Surrogate-model predictions

At the estimated HSE06 level, P on Ge's site next to interstitial Cu in diamond-cubic Ge (Fd-3m) shows a binding energy (neutral pair from neutral constituents, isolated defects minus complex) of 0.12 eV. According to ML-predicted HSE06, Ni on Al's site next to a vacancy of Al in theta-Al2O3 (C2/m) has a binding energy (Ni$_{\mathrm{Al}}$ (q = +1) + V$_{\mathrm{Al}}$ (q = +1) -> (Ni$_{\mathrm{Al}}$-V$_{\mathrm{Al}}$) (q = +2), isolated defects minus complex) of -0.15 eV. According to ML-HSE06, Ge-site Be adjacent to an interstitial F atom (Be$_{\mathrm{Ge}}$–F$_{\mathrm{i}}$) in rutile GeO$_{2}$ (P4$_{2}$/mnm, No. 136) has a binding energy (Be$_{\mathrm{Ge}}$ (q = -1) + F$_{\mathrm{i}}$ (q = -1) -> (Be$_{\mathrm{Ge}}$-F$_{\mathrm{i}}$) (q = -2), isolated defects minus complex) of 0.63 eV. At the estimated HSE06 level, a substitutional N atom adjacent to an interstitial Cu atom (N$_{\mathrm{C}}$–Cu$_{\mathrm{i}}$) in diamond (C) shows a binding energy (neutral pair from neutral constituents, isolated defects minus complex) of 3.09 eV.